# Estimates from a network trained on simulations for possibly hypothetical materials (not simulated directly)

crystal & space group & theory & linear spin-splitting coefficient of the conduction band [eV Å] \\
\hline
rhombohedral C12H22Si2 & R3m & ML-r2SCAN + SOC & 0.0290 \\